| Crystal | Symmetry | Case | Theory | Remark | Result |
|---|---|---|---|---|---|
| NiAs on an AlN(0001) substrate | - | - | ML-r2SCAN with HSE06 band edges | this method failed a lab check | electron barrier 2.2 eV |
| elemental gallium (Ga) | Fd-3m, No. 227 | isolated Zn impurity | ML-DFT (r2SCAN) | - | heat of solution from its element 0.3 eV |
| monolayer WSSe (S side down) on Cu(111) | - | - | ML-r2SCAN+rVV10 | - | unrelaxed work of separation 0.8 J/m² |
| a-Ga7Sb28Te65 | - | - | an ML model of a learned potential | - | density 5.9 g/cm³ |
| Ta4HgPb3O16 | Pmm2, No. 25 | - | ML-hybrid DFT (HSE06) | - | predicted band gap 1.4 eV |
| amorphous Ho0.7Ga0.3O1.5 on In2AsP | - | - | ML-r2SCAN with hybrid band edges | a learned potential made the glass; this method failed a lab check; 4f levels left out | electron barrier 2.4 eV |
| Tl2Cu3S6 | C2/m | (130) surface | ML-DFT (r2SCAN) | - | surface energy 0.2 J/m2 |
| Rb2P4O6·2H2O | C2, No. 5 | - | ML-DFT (r2SCAN) | - | electronic permittivity 2.4 |
| a-Ge35S54Sb11 | - | - | ML-r2SCAN+rVV10 | a learned potential made the glass | formation energy -0.2 eV/atom |
| Li(110) on CaMoO4(001) | - | - | ML-r2SCAN+rVV10 | this method failed a lab check | work of separation 1.3 J/m² |
| Sr2ZnS3 | Pnma, No. 62 | Al atom occupying a Zn lattice site (Al_Zn), in the growth that favours it most | ML-r2SCAN with HSE06 band edges | further charges may be stable | formation energy with Fermi level in mid gap -0.4 eV |
| NaLa3SiS3 | I4132, No. 214 | La antisite on the Na site (La_Na) | ML-r2SCAN with HSE06 band edges | further charges may be stable | transition level above valence band (+1/0) 0.7 eV |
| alpha-pentalithium aluminate | - | Zn atom occupying an Al lattice site (Zn_Al), in the growth that favours it most | ML-r2SCAN with HSE06 band edges | further charges may be stable | formation energy with Fermi level in mid gap 0.2 eV |
| amorphous Sn0.8Gd0.2O1.9 on GaN | - | - | ML-r2SCAN with hybrid band edges | a learned potential made the glass; this method failed a lab check | electron barrier -0.8 eV |
| CrCa8B12 | Immm, No. 71 | (001)-oriented surface | an ML model of the study of adsorption in HSE06+D4 (starting from r2SCAN's structures) | - | adsorption energy of H by HSE06+D4 -0.9 eV |
| CuSiSb2 | I-42d | - | ML-hybrid DFT (HSE06) | - | predicted band gap 0.0 eV |
| Nb2Te9P2W | C2/m, No. 12 | - | ML-r2SCAN+rVV10 | - | plasma frequency 1.1 eV |
| Rb2MgTe2 | Cmc21 | - | ML-DFT (r2SCAN) | - | electronic permittivity 4.2 |
| LiMg2GaS4 | I-42m, No. 121 | carriers: holes | ML-HSE06 with spin-orbit coupling where it matters, averaged at 300 K, over all directions | - | mean hole mass in HSE06 1.5 mₑ |
| Li2MgNb4O8 | P2/m, No. 10 | - | ML-DFT (r2SCAN) | - | predicted band gap 1.7 eV |
| Ba0.5Ca0.5HfO3/BaZrO3 on PbZr0.75Ti0.25O3(001) | - | - | an ML model of a dielectric-dependent hybrid+SOC | this method failed a lab check | hole barrier from the first layer into the second -0.1 eV |
| Cr3Si on a 3C-SiC(110) substrate | - | - | ML-DFT (r2SCAN) | - | interface energy 3.0 J/m² |
| Sr5As2S2 | C2/m | - | ML-DFT (r2SCAN) | - | mean electron effective mass 0.4 m_e |
| Al2ZnSn2 | P4/mbm, No. 127 | - | ML-hybrid DFT (HSE06) | - | predicted band gap 0.0 eV |
| Ta(110) on Sn-terminated CaSnO3(010) | - | - | ML-r2SCAN+rVV10 with HSE06 band edges | - | electron barrier 0.6 eV |
| Al0.0625Ga0.9375As0.5625Sb0.4375/AlP0.625As0.375, coherently strained to (001)-oriented InP | - | - | ML-HSE06+SOC | this method failed a lab check | electron barrier from the first layer into the second -0.2 eV |
| AuTaSi2 | Cmcm, No. 63 | - | ML-DFT (r2SCAN) | - | bulk modulus 166 GPa |
| AuCu3 on an InAlAs2(110) substrate | - | - | ML-DFT (r2SCAN) | - | interface energy 0.8 J/m² |
| Sr8Hg7BeS16 | P-1, No. 2 | - | ML-r2SCANh | - | predicted band gap 3.1 eV |
| ZrRhCuGa | F-43m, No. 216 | - | ML-DFT (r2SCAN) | - | predicted band gap 0.0 eV |
| YSn3 on α-Ga2O3(0001) | - | - | ML-r2SCAN with HSE06 band edges | this method failed a lab check | electron barrier 0.6 eV |
| Zn(0001) on SiO2(111) (α-cristobalite structure) | - | - | ML-r2SCAN+rVV10 with HSE06 band edges | - | electron barrier 4.7 eV |